{"compound": "crystalline IrPd on amorphous HfO2 with 2 O/nm² between them", "method": "ML-r²SCAN", "remark": "a learned potential made the glass; this method failed a lab check", "effective work function [eV]": 5.45}
{"compound": "CaAl9ZrO15(BO3)", "space_group": "P63/m", "system": "(11-20) surface, from the bulk band edges", "method": "ML-r²SCAN", "VBM depth below vacuum [eV]": 6.82}
{"compound": "amorphous Si55H23Ti22 at 1.821 g/cm³", "method": "ML-r²SCAN+rVV10", "remark": "a learned potential made the glass", "E [GPa]": 80}
{"compound": "AlBiCO4", "space_group": "R32", "method": "ML-r²SCAN+rVV10", "shear modulus μ [GPa]": 46.5}
{"compound": "HoH2I", "space_group": "R-3m", "system": "(10-10) surface", "method": "ML-r²SCAN+rVV10", "surface energy σ [J/m^2]": 0.53}
{"compound": "ScAs deposited on CdS (10-10)", "method": "ML-r²SCAN", "interfacial energy [J/m^2]": -0.35}
{"compound": "C2/m AlNbO4 (001)/Pn-3m Ag2O (100) heterojunction", "method": "ML-r²SCAN+rVV10 with HSE06 band edges", "valence band offset ΔEv (positive if lower in Ag2O) [eV]": -1.93}
{"compound": "Fm-3m CaF2 (111)/I4/mmm Ca2ZnN2 (001) heterojunction", "method": "ML-r²SCAN+rVV10 with HSE06 band edges", "valence band offset ΔEv (positive if lower in Ca2ZnN2) [eV]": -6.81}